Surrogate-model predictions (not first-principles results)

ML-r2SCAN+U and HSE06 run on orthorhombic Cu2Si3O7 (Cmc2_1) finished: high-frequency dielectric constant = 2.64
ML-r2SCAN with HSE06 band edges run on PdH/ZnS(110) interface (remark: this method failed a lab check) finished: E_c − E_F at the interface = 1.60 eV
ML-r2SCAN+rVV10 run on bilayer GeSeS (remark: this method failed a lab check) finished: work of separation W_sep = 0.246 J/m2
ML-r2SCAN+U run on rhombohedral Sr3CaMnO6 (R-3c) finished: ΔH_f = -2.91 eV/atom
ML-r2SCAN+rVV10 with HSE06 band edges run on triclinic Zn2P2WSe9O (P1), H_{i}, Δμ at the growth limit of lowest defect ΔH_f (remark: further charges may be stable) finished: formation energy with the Fermi level at midgap = 1.04 eV
ML-r2SCAN meta-GGA run on TiCu/BeTe(110) interface finished: interfacial energy γ = 0.32 J/m2
ML-r2SCAN with HSE06 band edges run on LaPd5 on AlGaAs2(110) (remark: this method failed a lab check) finished: E_c − E_F at the interface = 1.01 eV
ML-r2SCAN+rVV10 run on 2L-HgBi2Se4 (remark: this method failed a lab check) finished: work of separation W_sep = 0.365 J/m2